According to ML-r²SCAN+rVV10, C₁₃H₁₉F₂PO₅ (space group #2) has a me* of 9.3 m₀.
According to ML-r²SCAN+rVV10, AlGeHfOx glass (Al:Ge:Hf = 68:19:13) (remark: a learned potential made the glass) has a Young's modulus E of 143 GPa.
At the ML-r²SCAN+rVV10 level, a film of cubic VN(100) on tetragonal AlInP₂(100) [zincblende (110)] (remark: this method failed a lab check) shows a work of separation W_sep of 0.88 J m-2.
According to ML-r2SCAN, Sc₃In on F-terminated diamond(001) has an interface energy of -3.00 J m-2.
According to ML-r2SCAN, a dilute solid solution of selenium in A15 W has a heat of solution with respect to the pure elemental solute of 2.69 eV.
According to ML-HSE06, a C_N center in Sr₅Ge₂N₆ (space group #15) (remark: further charges may be stable) has an ε(-1/0) − Ev of 1.34 eV.
According to ML-r2SCAN, W₆GeSi (space group #51) has a ΔHf of 0.01 eV/atom.
At the ML-r2SCAN level, the (312) surface plane of Ta₁₂W₁₂Os₅Ge₃ (space group #204) shows a surface energy γ of 3.18 J m-2.